{"compound": "F8Fr3U", "space_group": "I4/mmm", "method": "ML-r2SCAN+U shifted to the HSE06 gap", "ordinary-ray index of refraction at a wavelength of 589 nm": 1.57}
{"compound": "H6HfK2O6", "space_group": "P-3", "method": "ML-r2SCAN+rVV10 shifted to the HSE06 gap", "ordinary-ray index of refraction at a wavelength of 589 nm": 1.63}
{"compound": "Co4F19Na4RbSr2", "space_group": "I-4m2", "method": "ML-r2SCAN+U shifted to the HSE06 gap", "ordinary-ray index of refraction at a wavelength of 589 nm": 1.51}
{"compound": "KBiF6", "space_group": "R-3", "method": "ML-r2SCAN shifted to the HSE06 gap", "ordinary-ray index of refraction at a wavelength of 589 nm": 1.53}
{"compound": "Ba2BiCa2SbSe", "space_group": "I4mm", "method": "ML-r2SCAN+rVV10 shifted to the HSE06 gap", "ordinary-ray index of refraction at a wavelength of 589 nm": 3.78}
{"compound": "AlFNaP", "space_group": "P4/nmm", "method": "ML-r2SCAN shifted to the HSE06 gap", "ordinary-ray index of refraction at a wavelength of 589 nm": 2.50}
{"compound": "CrN5Sc3", "space_group": "I4/mcm", "method": "ML-r2SCAN shifted to the HSE06 gap", "ordinary-ray index of refraction at a wavelength of 589 nm": 4.04}
{"compound": "Fe2O6U", "space_group": "P-31m", "method": "ML-r2SCAN+U shifted to the HSE06 gap", "ordinary-ray index of refraction at a wavelength of 589 nm": 2.65}